Surrogate-model predictions

Task: estimate the surrogate HSE06 hybrid DFT result for the (Sn_Si + Ba_Si) complex in alpha-quartz SiO2.
Answer: pairing energy ((Ba_Si-Sn_Si)⁺² formed from Ba_Si⁺² + Sn_Si⁰, isolated defects minus complex) 0.6 eV

Q: What does surrogate HSE06 hybrid DFT give for Sc on Al's site next to a vacancy of Al in θ-Al2O3 (C2/m)?
A: The pairing energy (EF at the VBM, isolated defects minus complex) is -0.12 eV.